Properties predicted by machine learning for known or invented materials.

[ML-r²SCAN shifted to the HSE06 gap] CsCeO2N6 (space group P21/c, no. 14): direct optical absorption onset E_onset at 1 μm⁻¹ = 3.6 eV
[ML-r²SCAN shifted to the HSE06 gap] HfThN2Te (space group I4mm): direct optical absorption onset E_onset at 1 μm⁻¹ = 2.3 eV
[ML-r²SCAN shifted to the HSE06 gap + SOC] Cs5KGaHI10 (space group P1, no. 1): direct optical absorption onset E_onset at 1 μm⁻¹ = 2.8 eV
[ML-r²SCAN+rVV10 shifted to the HSE06 gap] CsCrP2Se6Pd (space group C2, no. 5): direct optical absorption onset E_onset at 1 μm⁻¹ = 2.1 eV
[ML-r²SCAN+U shifted to the HSE06 gap] Zn3Ta2O8 (space group C2/c, no. 15): direct optical absorption onset E_onset at 1 μm⁻¹ = 5.6 eV
[ML-r²SCAN shifted to the HSE06 gap] InNb3(AsO4)6 (space group P1, no. 1): direct optical absorption onset E_onset at 1 μm⁻¹ = 4.9 eV
[ML-r²SCAN+U+rVV10 shifted to the HSE06 gap] Li5CrCl8 (space group Cmmm, no. 65): direct optical absorption onset E_onset at 1 μm⁻¹ = 4.3 eV
[ML-r²SCAN+U+rVV10 shifted to the HSE06 gap] CdH3 (space group P-1, no. 2): direct optical absorption onset E_onset at 1 μm⁻¹ = 3.6 eV
[ML-r²SCAN shifted to the HSE06 gap] Cd2SbAsO7 (space group P-6m2): direct optical absorption onset E_onset at 1 μm⁻¹ = 3.5 eV
[ML-r²SCAN+rVV10 shifted to the HSE06 gap] C12H11ClN4O2 (space group P-1, no. 2): direct optical absorption onset E_onset at 1 μm⁻¹ = 3.1 eV
[ML-r²SCAN shifted to the HSE06 gap] YS2F (space group P-1, no. 2): direct optical absorption onset E_onset at 1 μm⁻¹ = 2.9 eV
[ML-r²SCAN+rVV10 shifted to the HSE06 gap] C20H24Br2N8O6S2 (space group P-1): direct optical absorption onset E_onset at 1 μm⁻¹ = 3.7 eV